{"compound": "Be5 O1 Te4", "space_group": "I-4m2, tetragonal", "system": "temperature: 300", "method": "ML-r²SCAN+rVV10", "lattice contribution to the thermal conductivity at room temperature (directional average, single isotope per element, r2SCAN + BTE) [W m-1 K-1]": 32}
{"compound": "Tb3CrSe6", "space_group": "Pnnm", "system": "at 300 K", "method": "ML-DFT (r2SCAN)", "κ_L (isotopically pure) [W m-1 K-1]": 1.9}
{"compound": "Ba4 Bi2 Te1", "space_group": "I-42d, tetragonal", "system": "absolute temperature 300 K", "method": "ML-r²SCAN+rVV10", "κ_L (isotopically pure) [W m-1 K-1]": 1.0}
{"compound": "TbOBr", "space_group": "P21/c", "method": "ML-r²SCAN+rVV10", "lattice contribution to the thermal conductivity at room temperature (directional average, single isotope per element, r2SCAN + BTE) [W m-1 K-1]": 4}
{"compound": "HfTaVO6", "space_group": "P42nm", "system": "at 300 K", "method": "ML-r²SCAN+U", "κ_L (isotopically pure) [W m-1 K-1]": 8}
{"compound": "Br6 K2 O18 Ti1", "space_group": "R-3, rhombohedral", "system": "absolute temperature 300 K", "method": "ML-DFT (r2SCAN)", "κ_L (isotopically pure) [W m-1 K-1]": 1.0}
{"compound": "Ba1 Fe1 O7 P2", "space_group": "Pma2, orthorhombic", "system": "absolute temperature 300 K", "method": "ML-r²SCAN+U", "κ_L (isotopically pure) [W m-1 K-1]": 1.6}
{"compound": "N5 O1 Rb5 Ti3", "space_group": "Ima2, orthorhombic", "system": "absolute temperature 300 K", "method": "ML-DFT (r2SCAN)", "κ_L (isotopically pure) [W m-1 K-1]": 1.8}